# Properties predicted by machine learning

Hg₅Sn₅Ag₄Cu₆Se₈S₁₂ [P1̄, #2], interstitial Cu diffusion, ion charge: 1, path: the easiest by ML-HSE06 on a learned potential's paths => migration barrier 0.3 eV